# Values estimated by a neural network for materials that may not exist

monolayer ZrS3 on Ti2CCl2 was studied in ML-r2SCAN+rVV10 with HSE06 band edges (remark: this method failed a lab check), where its electron barrier equals 0.23 eV.